Compound	Space group	System	Theory	Remark	Result
CaYCuTeSe₂	Cmcm, No. 63	C_Se defect, growth conditions most conducive to defect formation	ML-r2SCAN+rVV10 with HSE06 band edges	further charges may be stable	formation energy with Fermi level in mid gap 4.17 eV
LiSc(IO₃)₄	P-1, No. 2	-	ML-r2SCAN+rVV10	-	electron effective mass 1.69 electron masses
WCo₃(0001) surface	R-3m, No. 166	-	an ML model of the study of adsorption in HSE06 (starting from r2SCAN+rVV10's structures)	-	adsorption energy of CO by HSE06 -1.96 eV
crystalline Ni3Tc on amorphous ZrO2 with 7 O/nm² between them	-	-	ML-DFT (r2SCAN)	a learned potential made the glass	unrelaxed work of separation 2.46 J/m²